Sr5V3O12Cl (P63/m) by ML-r2SCAN -> vibrational free energy (298 K) 26 meV/atom